Calculated results with some random noise added

formula	symmetry	system	functional	remark	result
InP	-	gallium on the phosphorus site	approximate HSE06	-	transition level ε(−2/−1) measured from the VBM 0.96 eV
zinc-blende SiGe	F-43m	B on Ge's site next to Ga on Si's site, an ordered alloy	approximate HSE06	-	Eb (neutral pair from neutral constituents, energy released on pairing) -0.29 eV
Al2O3	R-3c	Zr migration by the interstitial mechanism, corundum, charge +4	approximate r2SCAN	2 of the search's elastic bands or relaxations gave no result, which could hide a lower path	3D migration energy barrier Em 4.37 eV
4H-SiC	-	phosphorus on the carbon site paired with beryllium on the silicon site	approximate HSE06	-	Eb (EF at the CBM, energy released on pairing) 1.95 eV
α-quartz SiO2	-	tin on the silicon site paired with carbon on the silicon site	approximate HSE06	the host may rearrange around C_Si–Sn_Si(-2); some electrons of C_Si(-2) may be the host's own; the host may rearrange around C_Si(-2)	Eb (EF at the CBM, energy released on pairing) 2.38 eV
C	Fd-3m	Ge on C's site next to N on C's site	approximate HSE06	-	Eb (Ge_C (q = 0) + N_C (q = -1) -> (Ge_C-N_C) (q = -1), energy released on pairing) 1.73 eV
Ge	Fd-3m	Cl migration by the interstitial mechanism, diamond-cubic, charge +1	approximate r2SCAN	-	3D migration energy barrier Em 1.36 eV
HfO2	Pca2_1	migration of the sodium interstitial, polar orthorhombic, +1 charge state	approximate HSE06	2 of the search's elastic bands or relaxations gave no result, which could hide a lower path	E_mig along [0 0 1] 1.79 eV
ordered Hf0.5Zr0.5O2	Pc	magnesium on the hafnium site paired with lanthanum on the hafnium site, compositionally ordered alloy	approximate HSE06	the host may rearrange around Mg_Hf(0)	Eb (La_Hf (q = -1) + Mg_Hf (q = 0) -> (La_Hf-Mg_Hf) (q = -1), energy released on pairing) 1.54 eV
GaSb	-	hydrogen interstitial paired with an antimony vacancy	approximate HSE06	v_Sb–H_i(-1) can rearrange into a lower defect; v_Sb–H_i can rearrange into a lower defect; v_Sb(-1) can rearrange into a lower defect; v_Sb can rearrange into a lower defect; the host may rearrange around H_i(-1)	Eb (EF at the CBM, energy released on pairing) 1.48 eV
Si	-	substitutional zinc paired with substitutional tin	approximate HSE06	-	transition level ε(−1/0) measured down from the CBM 0.89 eV
h-BN	P63/mmc	Si on B's site next to a vacancy of B	approximate HSE06	Si_B–v_B(+1) has rearranged away from the named sites	transition level ε(0/+1) measured down from the CBM 3.92 eV
GaN	-	gallium vacancy	approximate HSE06	-	transition level ε(−3/−2) measured from the VBM 2.28 eV
cubic In2O3	-	indium vacancy paired with zinc on the indium site	approximate HSE06	the host may rearrange around Zn_In–v_In(+1); the host may rearrange around Zn_In–v_In(0)	transition level ε(0/+1) measured from the VBM 1.19 eV
alpha-quartz GeO2	P3_121	silicon on the germanium site paired with fluorine on the oxygen site	approximate HSE06	-	Eb (EF at midgap, energy released on pairing) -0.45 eV
Ta	Im-3m	Pd migration by the vacancy mechanism, bcc, on Ta's site, paired with a vacancy of Ta	approximate r2SCAN	-	3D migration energy barrier Em 1.24 eV
GaAs	-	hydrogen interstitial paired with boron on the gallium site	approximate HSE06	-	transition level ε(0/+1) measured down from the CBM 0.48 eV
InGaZnO4	P2/m	Zn on Ga's site next to a vacancy of Ga, an ordered alloy	approximate HSE06	the host may rearrange around Zn_Ga–v_Ga(0); the host may rearrange around Zn_Ga–v_Ga(-1)	transition level ε(−1/0) measured from the VBM 1.16 eV
β-Ga2O3	-	magnesium on the gallium site paired with carbon on the oxygen site	approximate HSE06	C_O–Mg_Ga(+5) has rearranged away from the named sites; C_O–Mg_Ga(+5) may not be converged; the host may rearrange around C_O–Mg_Ga(+3); the host may rearrange around C_O–Mg_Ga(+5)	transition level ε(+3/+5) measured from the VBM 1.79 eV
monoclinic ZrO2	P21/c	Cl on O's site next to La on Zr's site	approximate HSE06	-	Eb (Cl_O (q = +1) + La_Zr (q = -1) -> (Cl_O-La_Zr) (q = 0), energy released on pairing) 0.69 eV
La2O3	P-3m1	migration of the tin interstitial, hexagonal, +4 charge state	approximate r2SCAN	-	2D migration barrier in the (0 0 1) plane 1.58 eV
ZnO	-	silicon on the zinc site paired with sulfur on the oxygen site	approximate HSE06	the host may rearrange around S_O(+2)	Eb (EF at the VBM, energy released on pairing) -1.07 eV
Ru	-	V_Ru-mediated W_Ru diffusion	approximate r2SCAN	-	3D migration energy barrier Em 2.14 eV
ZrSiO4	I4_1/amd	phosphorus on the silicon site paired with nitrogen on the oxygen site	approximate HSE06	-	Eb (N_O (q = +1) + P_Si (q = +1) -> (N_O-P_Si) (q = +2), energy released on pairing) -0.31 eV